Approximate values: calculated results with some random noise added.

Entry for As replacing Ge or Si at the interface between Si<sub>0.75</sub>Ge<sub>0.25</sub> and the Si(110) substrate (1.19 × 10¹⁴ atoms per square centimeter) (remark: the alloy is an ordered stand-in): approximate DFT-r2SCAN relative solute energy in bulk Si<sub>0.75</sub>Ge<sub>0.25</sub> (solute in bulk Si taken as zero) = about -0.17 eV.
The approximate DFT-HSE06 data give the impurity transfer energy from bulk In<sub>0.5</sub>Ga<sub>0.5</sub>P to bulk In<sub>0.5</sub>Al<sub>0.5</sub>P for substitutional Te on the P site at the In<sub>0.5</sub>Al<sub>0.5</sub>P/In<sub>0.5</sub>Ga<sub>0.5</sub>P(001) interface (1.55 × 10¹⁴ atoms per square centimeter) as 0.11 eV.
If approximate DFT-HSE06 is used for S in place of Ge or Si at the interface of Si0.5Ge0.5 on Si(110) (1.19×10¹⁴ per cm²) (remark: the alloy is an ordered stand-in), the resulting relative solute energy in bulk Si<sub>0.5</sub>Ge<sub>0.5</sub> (solute in bulk Si taken as zero) is about -0.16 eV.
The short answer is that the approximate DFT-r2SCAN dopant energy in bulk Ge relative to bulk Si<sub>0.25</sub>Ge<sub>0.75</sub> for In_Ge or In_Si at the Ge/Si<sub>0.25</sub>Ge<sub>0.75</sub>(001) heterointerface (1.59 × 10¹⁴ atoms per square centimeter) (remark: the alloy is an ordered stand-in) is about -0.26 eV.
Question: For substitutional O on the N site at the Al<sub>0.25</sub>Ga<sub>0.75</sub>N/GaN(0001) interface (2.85 × 10¹⁴ atoms per square centimeter), what is the impurity transfer energy from bulk GaN to bulk Al<sub>0.25</sub>Ga<sub>0.75</sub>N in approximate DFT-r2SCAN? Answer: 0.1 eV.
According to approximate DFT-HSE06, the impurity transfer energy from bulk GaAs to bulk Al<sub>0.5</sub>Ga<sub>0.5</sub>As for substitutional C on the As site at the Al<sub>0.5</sub>Ga<sub>0.5</sub>As/GaAs(001) interface (1.56 × 10¹⁴ atoms per square centimeter) equals about -0.2 eV.
For the dopant energy in bulk Si relative to bulk Si<sub>0.75</sub>Ge<sub>0.25</sub> of Sn substituting for Ge or Si at the Si/Si<sub>0.75</sub>Ge<sub>0.25</sub>(001) interface (1.66 × 10¹⁴ atoms per square centimeter) (remark: the alloy is an ordered stand-in), approximate DFT-r2SCAN yields about 0.01 eV.
Note on Mn incorporated on Al or Ga sites at the AlAs/GaAs(001) heterojunction interface (1.56 × 10¹⁴ atoms per square centimeter): impurity transfer energy from bulk GaAs to bulk AlAs with approximate DFT-r2SCAN is 0.14 eV.
Property: impurity transfer energy from bulk GaAs to bulk In<sub>0.25</sub>Ga<sub>0.75</sub>As; system: In<sub>0.25</sub>Ga<sub>0.75</sub>As on GaAs(001) with H incorporated interstitially at the interface (1.56 × 10¹⁴ atoms per square centimeter); approximate DFT-HSE06 value: about -0.2 eV.
Approximate DFT-r2SCAN puts the impurity transfer energy from bulk In<sub>0.5</sub>Ga<sub>0.5</sub>As to bulk In<sub>0.5</sub>Al<sub>0.5</sub>As for In<sub>0.5</sub>Al<sub>0.5</sub>As on In<sub>0.5</sub>Ga<sub>0.5</sub>As(001) with H incorporated interstitially at the interface (1.44 × 10¹⁴ atoms per square centimeter) at 0.22 eV.
Approximate DFT-HSE06 predicts the impurity transfer energy from bulk GaN to bulk In<sub>0.25</sub>Ga<sub>0.75</sub>N for Sc incorporated on Ga or In sites at the In<sub>0.25</sub>Ga<sub>0.75</sub>N/GaN(0001) heterojunction interface (2.85 × 10¹⁴ atoms per square centimeter) (remark: a nearly equal site gives another shift) to be about -0.1 eV.
If approximate DFT-r2SCAN is used for Te in place of Ge or Si at the interface of Ge on Si(110) (1.59×10¹⁴ per cm²), the resulting impurity energy in bulk germanium relative to bulk silicon is about -0.16 eV.
The approximate DFT-HSE06 relative solute energy in bulk Si<sub>0.75</sub>Ge<sub>0.25</sub> (solute in bulk Si taken as zero) for B replacing Ge or Si at the interface between Si<sub>0.75</sub>Ge<sub>0.25</sub> and the Si(001) substrate (1.69 × 10¹⁴ atoms per square centimeter) (remark: the alloy is an ordered stand-in) is about -0.14 eV.
For the impurity energy in bulk germanium relative to bulk silicon for interstitial O at the Ge/Si(111) interface (1.95 × 10¹⁴ atoms per square centimeter), the approximate DFT-r2SCAN value is about 1.4 eV.
Applied to Ge incorporated on Al or Ga sites at the AlAs/GaAs(001) heterojunction interface (1.56 × 10¹⁴ atoms per square centimeter), approximate DFT-r2SCAN gives the impurity transfer energy from bulk GaAs to bulk AlAs as about 0.03 eV.
As for Al replacing Ge or Si at the interface between Si<sub>0.5</sub>Ge<sub>0.5</sub> and the Si(111) substrate (1.95 × 10¹⁴ atoms per square centimeter) (remark: the alloy is an ordered stand-in), the relative solute energy in bulk Si<sub>0.5</sub>Ge<sub>0.5</sub> (solute in bulk Si taken as zero) with approximate DFT-r2SCAN comes out at -0.42 eV.
